Estimated by a model fitted to DFT

With ML-estimated r2SCAN+rVV10, we obtain for titanium monoxide (001) on scandium monogermanide (010) a work of separation of 1.57 J/m².
With ML-estimated r2SCAN+rVV10, we obtain for Nb3Au(111) on Cu2SnTe3(101) a work of separation of 2.6 J/m².
With ML-estimated r2SCAN+rVV10, we obtain for cobalt distannide (101) on Ba4As2O(001) (remark: this method failed a lab check: work of separation) a work of separation of 0.83 J/m².
Calculations on tricalcium tungstate (001) on indium nitride (10-10) with ML-estimated r2SCAN+rVV10 yield a work of separation of 1.55 J/m².
With ML-estimated r2SCAN+rVV10, we obtain for thulium(0001) on Pd7Se4(110) a work of separation of 3.9 J/m².
With ML-estimated r2SCAN+rVV10, we obtain for ZrNi3(0001) on Nb4AlC3(0001) a work of separation of 4.52 J/m².
Calculations on ZrPtGe(001) on titanium(10-11) with ML-estimated r2SCAN+rVV10 yield a work of separation of 4.45 J/m².
Calculations on Fm-3m LaSe(100) on P4/nmm BaZrN2(001) with ML-estimated r2SCAN+rVV10 (remark: this method failed a lab check: work of separation) yield a work of separation of 1.21 J/m².
With ML-estimated r2SCAN+rVV10, we obtain for NbIr3(100) on tetragonal zirconia(001) (remark: this method failed a lab check: work of separation) a work of separation of 2.68 J/m².
Calculations on ScPd3(111) on zirconium disulfide (0001) with ML-estimated r2SCAN+rVV10 (remark: this method failed a lab check: work of separation) yield a work of separation of 1.37 J/m².
Calculations on ZrCoBi(110) on K3OI(110) with ML-estimated r2SCAN+rVV10 yield a work of separation of 0.37 J/m².
Calculations on niobium-germanium(100) on Y2BiO2(001) with ML-estimated r2SCAN+rVV10 yield a work of separation of 2.71 J/m².
With ML-estimated r2SCAN+rVV10, we obtain for P4/nmm Ta2Se(001) on P63/mmc AgCoO2(0001) (remark: this method failed a lab check: work of separation) a work of separation of 1.11 J/m².
Calculations on SrTl(100) on titanium aluminum carbide 312 (0001) with ML-estimated r2SCAN+rVV10 yield a work of separation of 2.63 J/m².
Calculations on P-3m1 Co2AlSi2(01-11) on I4/m Hf5Te4(110) with ML-estimated r2SCAN+rVV10 yield a work of separation of 1.45 J/m².
Calculations on Ge2As2Te5(0001) on Ag5SbS4(110) with ML-estimated r2SCAN+rVV10 yield a work of separation of 0.3 J/m².